Provenance: each value below was estimated by a machine-learned model emulating the named method, and none was calculated or measured. Some random noise has been added.

Modelling the Pt interstitial held at the vacancy-dopant cluster Zn2V in diamond-cubic Ge (#227) (remark: all defects neutral) with surrogate hybrid DFT (HSE06), one finds that the binding energy of the added interstitial is 3.5 eV.
What does surrogate hybrid DFT (HSE06) give for the pair binding energy (neutral pair from neutral constituents, energy released on pairing) of the Mo-W pair (Moᵢ–Wᵢ) in Si (elemental silicon)? 1.0 eV.
Entry for a dopant-vacancy complex of composition C2InV in germanium: surrogate hybrid DFT (HSE06) cluster binding energy (isolated neutral vacancy and dopants minus the neutral cluster) = 1.35 eV.
Surrogate hybrid DFT (HSE06) | the B–Ca complex (B_{Si}–Ca_{Si}) in zinc-blende SiGe (F-43m, cubic, an ordered alloy) | complex binding energy (positive means attraction) for neutral defects | about 0.53 eV
Surrogate hybrid DFT (HSE06) | the zinc-cobalt pair (Zn_Ge–Co_i) in zinc-blende Si0.5Ge0.5 (ordered mixed crystal) | association energy for neutral defects (energy released on pairing) | 1.7 eV
The table lists the surrogate hybrid DFT (HSE06) pairing energy (neutral defects, energy cost of separating the pair) for a barium atom occupying a silicon lattice site next to a sodium atom occupying a silicon lattice site (Ba_{Si}–Na_{Si}) in zinc-blende Si0.5Ge0.5 (F-43m, #216, ordered arrangement of the alloy atoms) as 1.49 eV.
The surrogate hybrid DFT (HSE06) prediction for the association energy (positive if bound) for neutral pair from neutral constituents of H on Ge's site next to interstitial C in zinc-blende SiGe (F-43m, an ordered alloy) is about 3.8 eV.
